copper indium sulfide (110) (I-42d)/molybdenum ditelluride (0001) (P63/mmc) heterojunction, coincidence cell 2
functional: ML-r²SCAN+rVV10 with HSE06 band edges
VBM of CuInS2 relative to MoTe2: -0.35 eV

praseodymium aluminate (10-14) (R-3c)/Y3TaO7 (100) (C2221) heterojunction
functional: ML-r²SCAN+rVV10 with HSE06 band edges
remark: 4f levels left out
VBM of PrAlO3 relative to Y3TaO7: -0.64 eV

zinc aluminum telluride (100) (I-4)/gallium arsenide (100) (F-43m) heterojunction
functional: ML-r²SCAN+rVV10 with HSE06 band edges
VBM of ZnAl2Te4 relative to GaAs: -0.31 eV

CuBS2 (101) (I-42d)/ScAlN2 (010) (Pmc21) [wurtzite (10-10)] heterojunction
functional: ML-r²SCAN+rVV10 with HSE06 band edges
VBM of CuBS2 relative to ScAlN2: 0.65 eV

I4/mmm Sr4As2O(110) on P-1 CaGe2O5(10-1)
functional: ML-r²SCAN+rVV10 with HSE06 band edges
VBM of Sr4As2O relative to CaGe2O5: 3.28 eV

lithium bromide (100) (Fm-3m)/beryllium sulfide (100) (F-43m) heterojunction, coincidence cell 2
functional: ML-r²SCAN+rVV10 with HSE06 band edges
VBM of LiBr relative to BeS: -1.41 eV

barium chloride (100) (Pnma)/ScAl3N4 (010) (Cm) [wurtzite (11-20)] heterojunction
functional: ML-r²SCAN+rVV10 with HSE06 band edges
VBM of BaCl2 relative to ScAl3N4: -1.95 eV

barium oxide (100) (Fm-3m)/PZT 50/50 (110) (I4mm) [perovskite (100)] heterojunction
functional: ML-r²SCAN+rVV10 with HSE06 band edges
VBM of BaO relative to Pb2ZrTiO6: -0.32 eV

lanthanum tantalate (001) (P21/c)/thallium bismuth sulfide (01-12) (R-3m) heterojunction, coincidence cell 2
functional: ML-r²SCAN+rVV10 with HSE06 band edges
VBM of LaTaO4 relative to TlBiS2: -2.56 eV

tellurium dioxide (100) (P41212)/RbDyS2 (11-20) (R-3m) heterojunction
functional: ML-r²SCAN+rVV10 with HSE06 band edges
remark: 4f levels left out
VBM of TeO2 relative to RbDyS2: -1.06 eV

magnesium oxide (100) (Fm-3m)/aluminum arsenate (100) (I-4) heterojunction
functional: ML-r²SCAN+rVV10 with HSE06 band edges
VBM of MgO relative to AlAsO4: 2.74 eV

barium magnesium fluoride (010) (Cmc21)/hafnium oxide (001) (P42/nmc) heterojunction, coincidence cell 2
functional: ML-r²SCAN+rVV10 with HSE06 band edges
VBM of BaMgF4 relative to HfO2: -2.17 eV

Cs2PtC2 (10-10) (P-3m1)/barium magnesium niobate (0001) (P-3m1) heterojunction
functional: ML-r²SCAN+rVV10 with HSE06 band edges
VBM of Cs2PtC2 relative to Ba3MgNb2O9: 2.47 eV

lanthanum aluminate (100) (Pm-3m)/tungsten disulfide (0001) (P63/mmc) heterojunction, coincidence cell 2
functional: ML-r²SCAN+rVV10 with HSE06 band edges
VBM of LaAlO3 relative to WS2: -0.97 eV

lithium hydride (100) (Fm-3m)/thallium indium diselenide (211) (I4/mcm) heterojunction
functional: ML-r²SCAN+rVV10 with HSE06 band edges
VBM of LiH relative to TlInSe2: -0.71 eV

P-1 Ca2V2O7(101) on I41/amd LaPO4(110)
functional: ML-r²SCAN+rVV10 with HSE06 band edges
VBM of Ca2V2O7 relative to LaPO4: 0.20 eV